formula	method	remark	work of interfacial separation per unit area [J/m2]
CuPd (110) coating on shcherbinaite-structured V2O5 (001)	ML-r2SCAN+rVV10	this method failed a lab check	0.88
Cu (111) coating on rock salt-structured LiF (110)	ML-r2SCAN+rVV10	this method failed a lab check	0.53
Os (0001) coating on lithium niobate-structured LiTaO3 (11−20)	ML-r2SCAN+rVV10	this method failed a lab check	1.79
In (101) coating on cubic perovskite-structured KTaO3 (110)	ML-r2SCAN+rVV10	this method failed a lab check	0.51
Al(111) on Zr-ended CaZrO3(010) (orthorhombic perovskite structure)	ML-r2SCAN+rVV10	this method failed a lab check	1.21
Sb (0001) coating on spinel-structured MgGa2O4 (001)	ML-r2SCAN+rVV10	this method failed a lab check	0.36
Al3Sc (111) coating on rutile-structured IrO2 (100)	ML-r2SCAN+rVV10	this method failed a lab check	4.83
Os (0001) coating on B-terminated aluminium diboride-structured ScB2 (11−21)	ML-r2SCAN+rVV10	this method failed a lab check	5.00